compound & theory & remark & predicted E$_{g}$ (Tauc) [eV] \\
\hline
melt-quenched amorphous Hf$_{0.57}$La$_{0.43}$O$_{1.254}$N$_{0.354}$ & ML-r²SCAN with HSE06's shift & a learned potential made the glass; this method failed a lab check & 3.7 \\